| Compound | Space group | System | Functional | Result |
|---|---|---|---|---|
| C15H14N2OS2 | P-1 | - | ML-r²SCAN+rVV10 | hole effective mass mp* 8.1 mₑ |
| Cs₃AlH₆ | #1 | - | ML-r²SCAN | hole effective mass mp* 2.13 mₑ |
| Y4MnOS6 | P63mc | - | ML-r²SCAN | hole effective mass mp* 2.54 mₑ |
| NaCa4InS6 | Pnnm | - | ML-r²SCAN+rVV10 | hole effective mass mp* 1.30 mₑ |
| BaMn₂F₆ | #162 | - | ML-r²SCAN+U | hole effective mass mp* 12.8 mₑ |
| K₂GeTeS₂ | #12 | - | ML-r²SCAN+rVV10 | hole effective mass mp* 1.18 mₑ |
| SrBa₂(BO₃)₂ | #147 | - | ML-r²SCAN+rVV10 | hole effective mass mp* 2.74 mₑ |
| Ba₂NbO₃N | #71 | - | ML-r²SCAN | hole effective mass mp* 0.43 mₑ |
| Al₄B₆O₁₅ | #15 | - | ML-r²SCAN | hole effective mass mp* 5.9 mₑ |
| CaB₃O₄(OH)₃ | #14 | - | ML-r²SCAN | hole effective mass mp* 10.2 mₑ |
| CaCuMo₂O₈ | #2 | - | ML-r²SCAN | hole effective mass mp* 8.2 mₑ |
| Be4Tl4HgTe11 | I-4 | carriers: holes | ML-HSE06 with spin-orbit coupling where it matters, averaged at 300 K, over all directions | direction-averaged hole mass from HSE06 0.44 mₑ |